Estimates, from a fitted model

ML-estimated work function Φ [eV]
Al$_{2}$As = 4.46
Tb$_{6}$Cd$_{7}$ = 3.55
IrPS$_{4}$ = 5.35
Y2SnGe2 = 3.91
PrB$_{5.85}$Pt$_{0.02}$ = 3.08
La$_{2.34}$Ba$_{0.66}$Se$_{4}$ (I$\bar{4}$3d, #220) = 3.72
SrS$_{6}$ = 4.87
Mn$_{5}$Ge = 4.24
H6PdCNCl3 = 5.18
KB5.65O0.02 = 3.04
CsPrSe4 = 3.34
Ho$_{0.5}$Sr$_{0.5}$B$_{6}$ = 3.04
SrNb$_{2}$GaFe$_{3}$ = 3.02
P2Te = 4.73
Nb8C7 = 3.80
Cu$_{0.3}$Mn$_{0.7}$ = 4.19